# Surrogate-model predictions

1. Al7Ag8Ge in P1, (110) surface: ML-DFT (r2SCAN) workfunction 4.34 eV
2. Pt6TlGa5 in P-62m, (11-21) surface: ML-DFT (r2SCAN) workfunction 4.56 eV